Output of a DFT surrogate for possibly hypothetical materials (not simulated directly).

Formula  Method  Remark  n-SBH [eV]
TiB2 on Si(001), with segregated Ga  ML-r²SCAN with HSE06 band edges  this method failed a lab check  0.5
ScNi on InAs(001)  ML-r²SCAN with HSE06 band edges  this method failed a lab check  -0.6
TaPt3/H-terminated diamond(001) interface  ML-r²SCAN with HSE06 band edges  this method failed a lab check  4.9
ScPt3 on InGaP2(001)  ML-r²SCAN with HSE06 band edges  this method failed a lab check  0.7
IrTe2 on GaN(0001)  ML-r²SCAN with HSE06 band edges  this method failed a lab check  0.5
Y3Ge5/GaSb(110) interface  ML-r²SCAN with HSE06 band edges  this method failed a lab check  0.3
Zr3Au/c-BN(110) interface  ML-r²SCAN with HSE06 band edges  this method failed a lab check  3.1
Ti2N/Ge(111) interface  ML-r²SCAN with HSE06 band edges  this method failed a lab check  0.5
Be4B/CdS(0001) interface  ML-r²SCAN with HSE06 band edges  this method failed a lab check  -0.3
Pd2Si/c-BN(110) interface  ML-r²SCAN with HSE06 band edges  this method failed a lab check  2.6
CaBi2 on AlN(10-10)  ML-r²SCAN with HSE06 band edges  this method failed a lab check  2.4
YSi/c-BN(110) interface  ML-r²SCAN with HSE06 band edges  this method failed a lab check  2.6
Nb3Rh/GaN(0001) interface  ML-r²SCAN with HSE06 band edges  this method failed a lab check  0.6
VP4/InP(001) interface  ML-r²SCAN with HSE06 band edges  this method failed a lab check  0.4
Zr3Si2/F-terminated diamond(111) interface  ML-r²SCAN with HSE06 band edges  this method failed a lab check  0.4
VFe/AlN(000-1) interface  ML-r²SCAN with HSE06 band edges  this method failed a lab check  2.3
ErS/diamond(111) interface  ML-r²SCAN with HSE06 band edges  this method failed a lab check; 4f levels left out  4.3
ErZn12/diamond(001) interface  ML-r²SCAN with HSE06 band edges  this method failed a lab check; 4f levels left out  4.6
TaIr on diamond(111)  ML-r²SCAN with HSE06 band edges  this method failed a lab check  4.2
Hf2Ga3/AlGaN2(10-10) interface  ML-r²SCAN with HSE06 band edges  this method failed a lab check  1.5
HfB2/O-terminated diamond(110) interface  ML-r²SCAN with HSE06 band edges  this method failed a lab check  3.3
Mo3Os/InGaAs2(001) interface  ML-r²SCAN with HSE06 band edges  this method failed a lab check  0.0
HfMo2/SiGe(110) interface  ML-r²SCAN with HSE06 band edges  this method failed a lab check  0.5
CaAu5/BP(001) interface  ML-r²SCAN with HSE06 band edges  this method failed a lab check  1.0